Surrogate-model predictions

* rutile tin(IV) oxide (P4$_{2}$/mnm), $\mathrm{Mg_{Sn}}$-$\mathrm{S_{O}}$ associate: ML-predicted DFT-HSE06 (remark: shallow levels aren't counted) ε(4+/2+) − E$_{v}$ 1.28 eV
* ordered Hf$_{0.5}$Zr$_{0.5}$O$_{2}$ (Pc), $\mathrm{Sr_{Hf}}$-$\mathrm{Sr_{Zr}}$ associate, long-range-ordered alloy: ML-estimated DFT-HSE06 (remark: shallow levels aren't counted) ε(2+/+) − E$_{v}$ 0.41 eV